Hf-Ta-Al-O glass (cation ratio Hf:Ta:Al = 39:36:25) / ML-r²SCAN+rVV10 (remark: a learned potential made the glass) / mass density 7.6 g/cm^3
amorphous Ge50Sn33Se17 / ML-r²SCAN+rVV10 (remark: a learned potential made the glass) / mass density 5.6 g/cm^3
non-crystalline scandium-yttrium (64 at.% Sc and 36 at.% Y) / ML-r²SCAN (remark: a learned potential made the glass) / mass density 3.7 g/cm^3
non-crystalline iron-germanium-boron (81 at.% Fe, 5 at.% Ge and 14 at.% B) / ML-r²SCAN (remark: a learned potential made the glass) / mass density 7.5 g/cm^3